Estimates, from a fitted model

For each compound: ML-estimated band gap [eV]; ML-estimated heat of formation [eV/atom]
KYbSiO4: 4.3 -3.25
S0.6O0.4: 3.0 -0.65
SiSeO4: 5.5 -1.93
La2HfTe5: 0.30 -1.50
triclinic F16H4NbV2 (P-1, No. 2): 3.0 -2.64
Cu0.665In0.635Ge0.36Se1.75O0.25: 1.3 -0.55
SCl3.96F0.04 (C2/c): 3.2 -0.31
hexagonal Ba4Tb4Zn3PtO15 (P63mc, No. 186): 3.0 -2.87
orthorhombic CsCuHfS3 (Cmcm, No. 63): 1.6 -1.47
In(AgSe)3: 1.0 -0.32
AlSb0.26P0.74: 1.9 -0.62
Ge0.01Sn0.99S: 1.1 -0.53
LiZr3CdPO10: 4.9 -3.10
Eu0.6Ba0.4S: 1.9 -2.45
HgGa4P4S: 1.9 -0.50
Rb2Pr4Cu4S9: 1.8 -1.62
La0.96FeO2.9Tl0.1: 2.2 -2.78
orthorhombic Cu2.76Rb0.24SbSe3 (Pnma, No. 62): 1.0 -0.30
Tl2Se0.94O0.06: 0.55 -0.32
K2SbBr5: 2.5 -1.31
HfI0.85Br0.15N: 2.2 -1.62
Rb3Cr2As3O12: 2.6 -1.97
KSiBS4: 4.0 -0.98
YHg2InTe5: 0.9 -0.64